The following values are all machine-learning estimates of the named functional's results, rather than calculations or measurements. Some random noise has been added.

The relaxed separation work for a film of Pt(111) on SiO2(101) (α-cristobalite structure) with a sheet density of 7.3e14 C atoms per cm² at the interface (remark: not checked against measurements), according to ML-r2SCAN, is 0.06 J/m2.
The short answer is that the ML-HSE06 sequential binding energy (energy with which the preformed neutral cluster holds one further neutral interstitial) for a single Ta interstitial attached to the Bi2V cluster in Ge (Fd-3m) is 2.3 eV.
The ML-r2SCAN+rVV10 result for the relaxed separation energy per unit area of the interface between Y(0001) and HfO2(210) (polar orthorhombic hafnia structure) containing H at 1.10 monolayer coverage (remark: this method failed a lab check: a work of adhesion's change between two substrates) is about 2.2 J/m2.
Using ML-r2SCAN, we find that the work of adhesion (energy per area to part the interface into relaxed surfaces, leaving the impurity where the energy is lower) for W(110) on HfN(110) (rock salt structure) with H impurities at 4.6e14 cm⁻² trapped beneath the film (remark: not checked against measurements) is 2.6 J/m2.
Using ML-HSE06, we find that the neutral complex binding energy for a pair of adjacent defects in zircon, ZrSiO4 comprising a single Ca atom replacing Si and Se substituting for O is 3.1 eV.
Within the ML-r2SCAN approximation, the interfacial segregation energy (energy at the preferred interface site, taking the semiconductor interior as zero) for a single Fe interstitial placed at the amorphous Al0.5Ca0.5O0.91N0.23-on-Si3Ge(001) interface (remark: an idealized interface; a learned potential made the glass) takes the value about -0.6 eV.
Our ML-HSE06 estimate of the binding energy (energy released when two neutral defects form a neutral pair) for Si containing a single Mn atom replacing Si and one Sn atom in place of a host Si atom as nearest neighbours is 0.1 eV.
For Ta(110) deposited over 13.1 atoms of B per square nanometre on scheelite-type LiYF4(101) (remark: not checked against measurements), the ML-r2SCAN work of separation (relaxed separated slabs minus the joined interface, per unit area, with the impurity on its preferred side) is about 0.0 J/m².
Property: binding energy (energy released when two neutral defects form a neutral pair); system: an extra Ag atom between lattice sites paired with an extra B atom between lattice sites at nearest-neighbour distance in HfZrO4 (Pc); ML-HSE06 value: 0.6 eV.
